Estimated by a model fitted to DFT

wurtzite GaN, complex of Zn in place of one Ga atom and a C atom at an interstitial site; ML-HSE06; charge-neutral pair binding energy 2.7 eV
c-Si, substitutional Ag on the Si site with P on the Si sublattice as its nearest neighbour; ML-estimated HSE06 (remark: shallow levels aren't counted); thermodynamic charge transition level (0/-1) from the valence band 0.85 eV
zircon-type HfSiO4, Mg_Hf-Na_Si complex; ML-predicted HSE06; binding energy when E_F lies at the conduction band's bottom -1.76 eV
wurtzite ZnO, Na on Zn's site next to P on Zn's site; ML-estimated HSE06; E_B (neutral) 3.34 eV
polar orthorhombic HfO2, -2 state of Ni_Hf bound to a nearest-neighbour Hf vacancy; ML-HSE06; migration barrier 2.93 eV
theta-Al2O3 [C2/m], S_O-H_i complex; estimated HSE06 (remark: shallow levels aren't counted); transition level above valence band (+3/+1) 0.62 eV
InGaAs2 [P-4m2], interstitial Au diffusion, ordered zinc-blende, charge -1; ML-estimated r2SCAN; migration barrier 0.62 eV
quartz-type GeO2, B_int [-1]; ML-HSE06; long-range migration barrier 2.04 eV
cubic In2O3, Y_In-V_In complex; ML-estimated HSE06; energy gain upon Y_In(0) + v_In(0) → Y_In–v_In(0) 0.33 eV
diamond-cubic Ge, P at a Ge site paired with S at a Ge site; estimated HSE06 (remark: shallow levels aren't counted); position of the +1/-1 level above the VBM 0.74 eV
Si3N4 [P63/m], Cd on interstitial sites with charge +2, β-phase; ML-estimated r2SCAN; energy barrier for diffusion (excluding formation) 0.04 eV
ZnS, Co interstitial, q = -1, zinc-blende; ML-r2SCAN; migration energy 0.74 eV
HfZrO4 [Pc], Sr substituting for Zr with W substituting for Hf as its nearest neighbour, an ordered alloy; ML-estimated HSE06; binding energy of the complex formed via Sr_Zr(-2) + W_Hf(-3) → Sr_Zr–W_Hf(-5) -0.53 eV
bixbyite Sc2O3, extra, interstitial Fe atom beside a Mo_Sc substitution; ML-estimated HSE06; reaction energy gain for Mo_Sc(+3) + Fe_i(+2) → Mo_Sc–Fe_i(+5) -1.33 eV
bulk 2H-WSe2, interstitial As in the +1 charge state; ML-estimated r2SCAN; rate-limiting migration barrier 0.87 eV
C [Fd-3m], nearest-neighbor pair of an extra, interstitial Cu atom and Ag substituting for C; surrogate HSE06 (remark: shallow levels aren't counted); transition level above valence band (+1/0) 0.78 eV